crystal & functional & remark & work of separation [J/m²] \\
\hline
RuAl(110) on top of rock salt-type TaN(001) & ML-r²SCAN+rVV10 & this method failed a lab check & 3.48 \\
V(110) on LiYF4(112) (scheelite structure) & ML-r²SCAN+rVV10 & this method failed a lab check & 0.82 \\
RuAl(110) on top of V-terminated V3Si(111) & ML-r²SCAN+rVV10 & this method failed a lab check & 4.29 \\
CuAu(101) on LaInO3(001) (orthorhombic perovskite structure) & ML-r²SCAN+rVV10 & this method failed a lab check & 1.24 \\
Pt(111) on YF3(010) (β-YF3 structure) & ML-r²SCAN+rVV10 & this method failed a lab check & 0.43 \\
Os(0001) on top of TiB(101) & ML-r²SCAN+rVV10 & this method failed a lab check & 4.88 \\
K(110) on top of Sr2TiO4(001) & ML-r²SCAN+rVV10 & this method failed a lab check & 0.37 \\
Rh(001) on top of Ti-terminated Ti2SnC(0001) & ML-r²SCAN+rVV10 & this method failed a lab check & 6.30 \\
Rh(111) on top of Al-terminated Ti2AlC(0001) & ML-r²SCAN+rVV10 & this method failed a lab check & 4.95 \\
Re(0001) on top of quartz-type SiO2(0001) & ML-r²SCAN+rVV10 & this method failed a lab check & 0.33 \\
Cu3Au(111) on top of rutile-type GeO2(110) & ML-r²SCAN+rVV10 & this method failed a lab check & 1.16 \\
Pb(111) on Zr-ended SrZrO3(010) (orthorhombic perovskite structure) & ML-r²SCAN+rVV10 & this method failed a lab check & 0.57 \\
Ba(110) on top of Pt2Si(101) & ML-r²SCAN+rVV10 & this method failed a lab check & 2.38 \\
CoAl(110) on MgB2(10−11) (aluminium diboride structure) & ML-r²SCAN+rVV10 & this method failed a lab check & 3.05 \\
Ni(001) on top of B-terminated Ta2B(001) & ML-r²SCAN+rVV10 & this method failed a lab check & 5.20 \\
Bi(0001) on top of VN(001) & ML-r²SCAN+rVV10 & this method failed a lab check & 0.62 \\
Ru(0001) on Ti-ended Ti2SnC(0001) (211 MAX structure) & ML-r²SCAN+rVV10 & this method failed a lab check & 5.67 \\
Co(0001) on top of TiN(001) & ML-r²SCAN+rVV10 & this method failed a lab check & 2.53 \\
Na(110) on TiSi(210) (FeB structure) & ML-r²SCAN+rVV10 & this method failed a lab check & 1.06 \\
K(110) on top of Pt2Si(100) & ML-r²SCAN+rVV10 & this method failed a lab check & 1.57 \\
RuAl(110) on top of B-terminated Ta2B(001) & ML-r²SCAN+rVV10 & this method failed a lab check & 4.77 \\
Re(0001) on top of Li2SiO3(100) & ML-r²SCAN+rVV10 & this method failed a lab check & 0.60 \\
Ni(111) on top of Co-terminated CoSi(111) & ML-r²SCAN+rVV10 & this method failed a lab check & 3.94 \\
W(110) on top of O-terminated PtCoO2(0001) & ML-r²SCAN+rVV10 & this method failed a lab check & 4.54 \\